Hg0.5Cd0.5S/In0.8125Al0.1875As0.75P0.25 heterojunction on InP(001)
functional: ML-HSE06 + spin-orbit coupling
remark: this method failed a lab check
valence band discontinuity ΔEv (positive if higher in Hg0.5Cd0.5S): -0.76 eV

InAs/CdSe heterojunction on Zn0.75Cd0.25Se(001)
functional: ML-HSE06 + spin-orbit coupling
remark: this method failed a lab check
valence band discontinuity ΔEv (positive if higher in InAs): 0.88 eV

In0.4375Al0.5Ga0.0625As/ZnSe on GaAs(110)
functional: ML-HSE06 + spin-orbit coupling
remark: this method failed a lab check
valence band discontinuity ΔEv (positive if higher in In0.4375Al0.5Ga0.0625As): 0.93 eV

Al0.25Ga0.75As/Al0.1875Ga0.8125P0.875Sb0.125 heterojunction on Al0.8125Ga0.1875P(110)
functional: ML-HSE06 + spin-orbit coupling
remark: this method failed a lab check
valence band discontinuity ΔEv (positive if higher in Al0.25Ga0.75As): 0.28 eV

In0.375Al0.1875Ga0.4375As/AlAs0.375P0.625 heterojunction on AlP0.5Sb0.5(001)
functional: ML-HSE06 + spin-orbit coupling
remark: this method failed a lab check
valence band discontinuity ΔEv (positive if higher in In0.375Al0.1875Ga0.4375As): 0.52 eV

CdS0.3125Se0.625Te0.0625/AlP0.0625Sb0.9375 on CdSe0.875Te0.125(001)
functional: ML-HSE06 + spin-orbit coupling
remark: this method failed a lab check
valence band discontinuity ΔEv (positive if higher in CdS0.3125Se0.625Te0.0625): -1.08 eV

AlP0.3125Sb0.6875/CdS0.9375Te0.0625 heterojunction on CdSe(110)
functional: ML-HSE06 + spin-orbit coupling
remark: this method failed a lab check
valence band discontinuity ΔEv (positive if higher in AlP0.3125Sb0.6875): 1.24 eV

Zn0.4375Cd0.5625Se/Zn0.625Cd0.375S heterojunction on GaAs(110)
functional: ML-HSE06 + spin-orbit coupling
remark: this method failed a lab check
valence band discontinuity ΔEv (positive if higher in Zn0.4375Cd0.5625Se): 0.76 eV

In0.4375Al0.4375Ga0.125As/GaAs0.375Sb0.625 heterojunction on InP(001)
functional: ML-HSE06 + spin-orbit coupling
remark: this method failed a lab check
valence band discontinuity ΔEv (positive if higher in In0.4375Al0.4375Ga0.125As): -0.75 eV

Al0.5625Ga0.4375As/Si heterojunction on Ge(110)
functional: ML-HSE06 + spin-orbit coupling
remark: this method failed a lab check
valence band discontinuity ΔEv (positive if higher in Al0.5625Ga0.4375As): -0.24 eV

GaAs0.3125Sb0.6875/Hg0.125Cd0.8125Mg0.0625S0.9375Se0.0625 heterojunction on InP(001)
functional: ML-HSE06 + spin-orbit coupling
remark: this method failed a lab check
valence band discontinuity ΔEv (positive if higher in GaAs0.3125Sb0.6875): 1.79 eV

GaAs0.5625P0.4375/In0.625Al0.125Ga0.25As0.5P0.5 heterojunction on GaP0.75Sb0.25(110)
functional: ML-HSE06 + spin-orbit coupling
remark: this method failed a lab check
valence band discontinuity ΔEv (positive if higher in GaAs0.5625P0.4375): -0.16 eV

AlAs0.875Sb0.125/GaAs0.3125P0.6875 heterojunction on GaAs0.1875P0.8125(001)
functional: ML-HSE06 + spin-orbit coupling
remark: this method failed a lab check
valence band discontinuity ΔEv (positive if higher in AlAs0.875Sb0.125): 0.18 eV

Al0.625Ga0.375As/Zn0.3125Cd0.25Mg0.4375S heterojunction on GaAs(001)
functional: ML-HSE06 + spin-orbit coupling
remark: this method failed a lab check
valence band discontinuity ΔEv (positive if higher in Al0.625Ga0.375As): 1.70 eV

AlAs0.6875Sb0.3125/In0.5Al0.5As0.875Sb0.125 heterojunction on InP(001)
functional: ML-HSE06 + spin-orbit coupling
remark: this method failed a lab check
valence band discontinuity ΔEv (positive if higher in AlAs0.6875Sb0.3125): -0.04 eV

AlP/In0.375Ga0.625As heterojunction on In0.375Al0.625As(001)
functional: ML-HSE06 + spin-orbit coupling
remark: this method failed a lab check
valence band discontinuity ΔEv (positive if higher in AlP): -0.71 eV

In0.125Al0.375Ga0.5As0.1875Sb0.8125/In0.1875Ga0.8125As heterojunction on AlSb(110)
functional: ML-HSE06 + spin-orbit coupling
remark: this method failed a lab check
valence band discontinuity ΔEv (positive if higher in In0.125Al0.375Ga0.5As0.1875Sb0.8125): 0.10 eV

Al0.0625Ga0.9375As/Al0.75Ga0.25As on Ge(001)
functional: ML-HSE06 + spin-orbit coupling
remark: this method failed a lab check
valence band discontinuity ΔEv (positive if higher in Al0.0625Ga0.9375As): 0.40 eV

In0.5625Ga0.4375As/In0.3125Al0.25Ga0.4375P heterojunction on GaAs(001)
functional: ML-HSE06 + spin-orbit coupling
remark: this method failed a lab check
valence band discontinuity ΔEv (positive if higher in In0.5625Ga0.4375As): 0.75 eV

AlAs0.75Sb0.25/GaAs0.5625Sb0.4375 heterojunction on Ge(110)
functional: ML-HSE06 + spin-orbit coupling
remark: this method failed a lab check
valence band discontinuity ΔEv (positive if higher in AlAs0.75Sb0.25): -0.69 eV

InAs/In0.0625Al0.9375Sb heterojunction on In0.1875Al0.8125Sb(001)
functional: ML-HSE06 + spin-orbit coupling
remark: this method failed a lab check
valence band discontinuity ΔEv (positive if higher in InAs): -0.09 eV

Al0.6875Ga0.3125N/In0.375Al0.5Ga0.125N heterojunction on GaN(0001)
functional: ML-HSE06 + spin-orbit coupling
remark: this method failed a lab check
valence band discontinuity ΔEv (positive if higher in Al0.6875Ga0.3125N): -0.54 eV

Cd0.6875Mg0.3125Te/CdTe on Hg0.3125Cd0.6875Te(001)
functional: ML-HSE06 + spin-orbit coupling
remark: this method failed a lab check
valence band discontinuity ΔEv (positive if higher in Cd0.6875Mg0.3125Te): -0.20 eV

Si0.75Ge0.15625Sn0.09375/Si0.1875Ge0.8125 on Ge(001)
functional: ML-HSE06 + spin-orbit coupling
remark: this method failed a lab check
valence band discontinuity ΔEv (positive if higher in Si0.75Ge0.15625Sn0.09375): -0.25 eV

Si0.875Sn0.125/AlAs heterojunction on Si0.5Ge0.5(110)
functional: ML-HSE06 + spin-orbit coupling
remark: this method failed a lab check
valence band discontinuity ΔEv (positive if higher in Si0.875Sn0.125): 0.63 eV

Si0.21875Ge0.78125/In0.375Al0.625As0.1875P0.8125 heterojunction on GaAs(001)
functional: ML-HSE06 + spin-orbit coupling
remark: this method failed a lab check
valence band discontinuity ΔEv (positive if higher in Si0.21875Ge0.78125): 1.10 eV

GaAs0.0625Sb0.9375/Zn0.5Mg0.5S0.25Te0.75 heterojunction on In0.125Al0.875Sb(001)
functional: ML-HSE06 + spin-orbit coupling
remark: this method failed a lab check
valence band discontinuity ΔEv (positive if higher in GaAs0.0625Sb0.9375): 1.17 eV

Al0.875Ga0.125P0.6875Sb0.3125/AlAs0.625P0.375 heterojunction on GaAs(001)
functional: ML-HSE06 + spin-orbit coupling
remark: this method failed a lab check
valence band discontinuity ΔEv (positive if higher in Al0.875Ga0.125P0.6875Sb0.3125): 0.57 eV

Si0.0625Ge0.9375/Si heterojunction on Ge(001)
functional: ML-HSE06 + spin-orbit coupling
remark: this method failed a lab check
valence band discontinuity ΔEv (positive if higher in Si0.0625Ge0.9375): 0.48 eV

MgS0.875Te0.125/Zn0.75Mg0.25Se0.9375Te0.0625 heterojunction on Zn0.75Cd0.25Se(001)
functional: ML-HSE06 + spin-orbit coupling
remark: this method failed a lab check
valence band discontinuity ΔEv (positive if higher in MgS0.875Te0.125): -0.60 eV

Hg0.6875Cd0.3125Se/In0.9375Al0.0625As0.75Sb0.25 on InAs(001)
functional: ML-HSE06 + spin-orbit coupling
remark: this method failed a lab check
valence band discontinuity ΔEv (positive if higher in Hg0.6875Cd0.3125Se): -0.48 eV

Al0.0625Ga0.9375N/GaAs0.125P0.875 on AlP0.875Sb0.125(001)
functional: ML-HSE06 + spin-orbit coupling
remark: this method failed a lab check
valence band discontinuity ΔEv (positive if higher in Al0.0625Ga0.9375N): -0.61 eV